Estimated by a model fitted to DFT

formula	space group	case	theory	remark	result
α-aluminum oxide	R-3c, No. 167	N–W defect pair (N_i–W_Al)	surrogate HSE	shallow levels aren't counted	transition level above valence band (+5/+4) 0.45 eV
diamond cubic Si	Fd-3m	interstitial F next to interstitial vanadium (V, which isn't a vacancy)	surrogate HSE	shallow levels aren't counted	transition level above valence band (+1/0) 0.67 eV
alpha-quartz SiO2	P3221	Ba on Si's site next to Hf on Si's site	ML-HSE	shallow levels aren't counted	transition level above valence band (+2/+1) 0.51 eV
A-type lanthana	-	Li–S defect pair (Li_i–S_O)	estimated HSE	shallow levels aren't counted	transition level above valence band (+5/+3) 1.36 eV
4H-SiC	P63mc	vanadium (V, which isn't a vacancy) on Si's site next to interstitial K	surrogate HSE	shallow levels aren't counted	transition level above valence band (+2/+1) 0.66 eV
baddeleyite-type hafnia	-	W–P defect pair (W_Hf–P_Hf)	estimated HSE	shallow levels aren't counted	transition level above valence band (-3/-4) 5.45 eV
alpha-quartz GeO2	P3121	Ba on Ge's site next to Ti on Ge's site	ML-estimated HSE	shallow levels aren't counted	transition level above valence band (+1/0) 1.18 eV
gallium nitride	-	Si–Na defect pair (Si_Ga–Na_Ga)	ML-HSE	shallow levels aren't counted	transition level above valence band (0/-1) 0.8 eV
InGaZnO4	P2/m	As on Ga's site next to W on Zn's site, an ordered alloy	estimated HSE	shallow levels aren't counted	transition level above valence band (+4/+3) 2 eV
BN	F-43m	Mg on B's site next to a vacancy of B	surrogate HSE	shallow levels aren't counted	transition level above valence band (+1/0) 0.36 eV
monoclinic ZrO2	P21/c	Ge on Zr's site next to Mn on Zr's site	estimated HSE	shallow levels aren't counted	transition level above valence band (-2/-4) 4.06 eV
cubic diamond (carbon)	-	P–In defect pair (P_C–In_C)	ML-HSE	shallow levels aren't counted	transition level above valence band (+2/+1) 0.28 eV
aluminum nitride	-	vacancy–Nb defect pair (V_Al–Nb_Al)	ML-HSE	shallow levels aren't counted	transition level above valence band (-2/-3) 5.34 eV
gallium arsenide	-	In–F defect pair (In_Ga–F_As)	estimated HSE	shallow levels aren't counted	transition level above valence band (0/-2) 1.29 eV
bixbyite indium(III) oxide	-	vacancy–Te defect pair (V_O–Te_O)	ML-HSE	shallow levels aren't counted	transition level above valence band (+6/+4) 0.24 eV
beta-silicon nitride	-	Te–P defect pair (Te_N–P_Si)	ML-predicted HSE	shallow levels aren't counted	transition level above valence band (-1/-2) 4.46 eV
zinc oxide	-	Y–Te defect pair (Y_Zn–Te_O)	ML-predicted HSE	shallow levels aren't counted	transition level above valence band (+2/+1) 0.16 eV
2H-molybdenum disulphide	-	Sr–Br defect pair (Sr_Mo–Br_S)	ML-HSE	shallow levels aren't counted	transition level above valence band (+1/0) 0.08 eV
cubic Sc2O3	Ia-3	B on Sc's site next to C on Sc's site	surrogate HSE	shallow levels aren't counted	transition level above valence band (+3/+2) 0.32 eV
germanium	-	Ni–Te defect pair (Ni_i–Te_Ge)	surrogate HSE	shallow levels aren't counted	transition level above valence band (+2/+1) 0.68 eV
cadmium telluride	-	I–F defect pair (I_Te–F_Te)	ML-HSE	shallow levels aren't counted	transition level above valence band (+2/0) 1.14 eV
beta-Ga2O3	C2/m	N on O's site next to interstitial O	estimated HSE	shallow levels aren't counted	transition level above valence band (+1/0) 2.22 eV
hafnium silicate	I41/amd, No. 141	Hf–Ga defect pair (Hf_O–Ga_Hf)	ML-predicted HSE	shallow levels aren't counted	transition level above valence band (+3/+1) 3.44 eV
CuAu-type In0.5Ga0.5As	-	P–As defect pair (P_As–As_Ga), alloy in an ordered configuration	estimated HSE	shallow levels aren't counted	transition level above valence band (+1/0) 0.36 eV